We used a machine-learned model to estimate what the named method would give for every value below; these are not calculations or measurements. Some random noise has been added.

Modelling Sn(100) deposited over an amount of F equivalent to 1.25 ML on LaGaO3(120) (orthorhombic perovskite structure) (remark: not checked against measurements) with ML-estimated r2SCAN, one finds that the relaxed work of separation (cost per unit area of detaching the film, with the impurity on the more favourable face) is 0.9 J/m2.
Note that the ML-estimated r2SCAN+rVV10 work of separation for Os(0001) on PtCoO2(01-12) (delafossite structure) with 5.8e14 C atoms per square centimetre between them (remark: this method has passed no lab check, and failed one on pairs that react) is 1.2 J/m².
If you need the relaxed separation work for Ru(0001) on rutile-type RuO2(101) with 3.1 atoms/nm² of C trapped beneath the film (remark: not checked against measurements), ML-estimated r2SCAN gives 2.0 J/m2.
In the case of substitutional Ti on the N site as a nearest neighbour of Mn on the N sublattice in Si2N2O (remark: all defects neutral), the pair binding energy from ML-estimated HSE06 is 0.3 eV.
We report the ML-estimated r2SCAN segregation energy (negative when the best interface site is more stable than a site inside the semiconductor) for N at a site normally held by Si at the Nb3Rh/Si(001) interface (remark: an idealized interface) as -2.4 eV.
Note that the ML-estimated r2SCAN segregation energy (final minus initial energy as the dopant leaves the semiconductor interior for the best interface site) for an interstitial Ti atom at the Eu (bcc)/SiGe(001) interface (remark: an idealized interface) is -1.4 eV.
For a system consisting of germanium containing one O atom in an interstitial position attached to the vacancy-dopant cluster B3V (remark: all defects neutral), the ML-estimated HSE06 stepwise interstitial binding energy is 2.59 eV.
The ML-estimated r2SCAN+rVV10 data give the work of separation for W(110) on Ni2Si(210) (Co2Si structure) with 0.61 ML of Mn where the two meet (remark: this method has passed no lab check, and failed one on pairs that react) as 4.7 J/m2.
Estimated binding energy (neutral pair relative to its separate neutral parts, positive if bound) for interstitial Cr immediately neighbouring F on a host lattice site in Ge (ML-estimated HSE06): 2.4 eV.
The table lists the ML-estimated r2SCAN relaxed separation work (lower of the values for leaving the impurity on the film or on the substrate) for the In(101)/B-ended Mo2B(001) (CuAl2 structure) boundary decorated with 12.0 atoms/nm² of C (remark: not checked against measurements) as 0.88 J/m².
Method: ML-estimated r2SCAN; property: interface segregation energy (lowest-energy interface site minus semiconductor bulk site); structure: Cd on Si(110) with the Ni interstitial at the interface (remark: an idealized interface); value: about -0.5 eV.
The interstitial-to-cluster binding energy that ML-estimated HSE06 assigns to the defect in silicon made by adding an extra Fe atom between lattice sites to a monovacancy with four Sb substituted in its first shell (remark: all defects neutral) is 1.1 eV.
